# A fitted model's guesses for known or invented materials (not calculations)

ML-r²SCAN gives the (310) surface plane of Ca5Sn2Te8 (space group C2/c) a surface formation energy of 0.33 J/m^2. ML-r2SCAN+U gives V4Te2Nb13 (space group P1) (remark: without LO-TO splitting) a highest-frequency Γ mode without LO–TO splitting of 280 cm⁻¹. ML-r2SCAN with HSE06 band edges predicts that a Li_Nd center in NdLiSe2 (space group P21/c) (remark: further charges may be stable; 4f levels left out) has a (0/-) defect level above the top of the valence band of 0.37 eV. ML-r2SCAN with HSE06 band edges predicts that Ta on Ti's site in TiO2 (space group P21/c) (in the growth that favours it most) (remark: further charges may be stable) has a midgap formation energy of -0.70 eV. ML-r²SCAN predicts that MgPd6Pt5 (space group C2) has a bulk modulus of 205 GPa. ML-r2SCAN+rVV10 with HSE06 band edges predicts that Pr2O3(0001) [P-3m1] on a GaN(0001)B [P63mc] substrate, lattice match 2 (remark: 4f levels left out) has a valence-band offset (Pr2O3 minus GaN) of -0.62 eV. ML-r2SCAN+rVV10 with HSE06 band edges gives Pnma YF3(111) on P42/nmc HfO2(101) a valence-band offset (YF3 minus HfO2) of -2.66 eV. ML-r²SCAN predicts that Bi and Mg on each other's sites in Bi2Mg8O11 (space group Aem2) (charge: 0) has a formation energy of a close antisite pair of 1.70 eV. ML-r²SCAN predicts that In3AsP2 (space group Imm2) has a hole effective mass of 0.42 mₑ. ML-r2SCAN+rVV10 gives CuZn(110)/Ta2Si(112) (CuAl2 type) (remark: this method failed a lab check) a separation work of 3.34 J/m^2. ML-r2SCAN+rVV10 gives RuAl(110)/HfSiO4(100) (zircon type) (remark: this method failed a lab check) a separation work of 1.08 J/m^2. ML-r²SCAN predicts that Zr8W16O63Te (space group R3) (remark: without LO-TO splitting) has a highest-frequency Γ mode without LO–TO splitting of 1074 cm⁻¹. ML-r2SCAN+U+rVV10 gives CaCu3Tc4O12 (space group Im-3) a shear modulus μ of 99 GPa. ML-HSE06 gives CsMgSnTe3 (space group P21/c) an estimated band-gap energy of 1.80 eV. ML-r2SCAN with HSE06 band edges gives a Se_S center in Ge3Ir2S3 (space group R-3) (at the defect's most favorable μ limit) (remark: further charges may be stable) a midgap formation energy of 0.00 eV. ML-r2SCAN+rVV10 predicts that a two-layer TaO2I slab (remark: this method failed a lab check) has a work of adhesion (Wad) of 0.275 J/m^2.